Estimates for ideal, clean interfaces

NiAl(110) grown on MoB2(01-12); ML-r²SCAN+rVV10; work of separation 3.19 J/m²
TbMg(111) grown on HgIn(01-12); ML-r²SCAN+rVV10; work of separation 2.26 J/m²
Os(0001) on MoSi2(101) (molybdenum disilicide structure); ML-r²SCAN+rVV10 (remark: this method has passed no lab check, and failed one on pairs that react); work of separation 4.75 J/m²
P4/mmm MnPt(110) on I41/amd YSi2(103); ML-r²SCAN+rVV10; work of separation 3.18 J/m²
RuAl2(101) grown on SrO(100); ML-r²SCAN+rVV10; work of separation 0.99 J/m²
PdHg(101) grown on TaN(11-20) (P-6m2); ML-r²SCAN+rVV10; work of separation 2.6 J/m²
Hf3Ge2(110) grown on MgB2(10-11); ML-r²SCAN+rVV10; work of separation 3.08 J/m²
Bi2Te3(0001) grown on Al4C3(0001); ML-r²SCAN+rVV10; work of separation 0.37 J/m²
VH2(111) grown on Mo(111); ML-r²SCAN+rVV10; work of separation 3.37 J/m²
Fm-3m LaSb(100) on P21/c HfO2(11-1); ML-r²SCAN+rVV10 (remark: this method failed a lab check: work of separation); work of separation 0.81 J/m²
Re(0001) deposited on BiOCl(001) (matlockite type); ML-r²SCAN+rVV10 (remark: this method failed a lab check: a work of adhesion's change between two substrates); work of separation 0.46 J/m²
P-3m1 Ta2C(0001) on R-3c Ga2O3(01-12); ML-r²SCAN+rVV10 (remark: this method failed a lab check: work of separation); work of separation 3.43 J/m²
TaSi2(10-10) grown on Ta4N5(001); ML-r²SCAN+rVV10; work of separation 2.71 J/m²
HfN(100) grown on Sc2Si2O7(010); ML-r²SCAN+rVV10 (remark: this method failed a lab check: work of separation); work of separation 1.85 J/m²
SrIn2P2(0001) grown on K3OI(100); ML-r²SCAN+rVV10; work of separation 1.35 J/m²
Fe(110) grown on LaOS(111); ML-r²SCAN+rVV10 (remark: this method failed a lab check: work of separation); work of separation 1.24 J/m²
Cr3C2(100) grown on AlAs(100); ML-r²SCAN+rVV10 (remark: this method failed a lab check: work of separation); work of separation 2.96 J/m²
Au(100) grown on Ti3InN(100); ML-r²SCAN+rVV10; work of separation 3.48 J/m²
RbDyO2(10-14) grown on MgBr2(0001); ML-r²SCAN+rVV10; work of separation 0.31 J/m²
BaZrO3(110) grown on InAs(110); ML-r²SCAN+rVV10; work of separation 1.1 J/m²
Bi4Si3O12(110) grown on Bi12SiO20(110); ML-r²SCAN+rVV10; work of separation 0.95 J/m²
Co2MnSn(111) grown on WN(0001); ML-r²SCAN+rVV10; work of separation 5.77 J/m²
TiN(001) on Ta2Si(101) (CuAl2 structure); ML-r²SCAN+rVV10 (remark: this method has passed no lab check, and failed one on pairs that react); work of separation 3.01 J/m²
ZrC(100) grown on Li2AgSb(100); ML-r²SCAN+rVV10 (remark: this method failed a lab check: work of separation); work of separation 1.26 J/m²
Sc5Si3(10-10) grown on perovskite CaSnO3(001); ML-r²SCAN+rVV10 (remark: this method failed a lab check: work of separation); work of separation 4.37 J/m²
LaRh2(111) grown on TmIn3(111); ML-r²SCAN+rVV10; work of separation 2.48 J/m²
HfGe2(010) grown on CaGa2As2(10-14); ML-r²SCAN+rVV10 (remark: this method failed a lab check: work of separation); work of separation 1.29 J/m²
PbClF(001) grown on RuSe2(100); ML-r²SCAN+rVV10; work of separation 0.89 J/m²
Fm-3m NbC(100) on Pnma GeSe(001); ML-r²SCAN+rVV10 (remark: this method failed a lab check: work of separation); work of separation 0.63 J/m²
Pt2Ge3(100) grown on In(101); ML-r²SCAN+rVV10; work of separation 2.22 J/m²
CuS2(100) grown on YGe3(021); ML-r²SCAN+rVV10; work of separation 1.14 J/m²
Ti3Al(0001) grown on Au(111); ML-r²SCAN+rVV10; work of separation 4.08 J/m²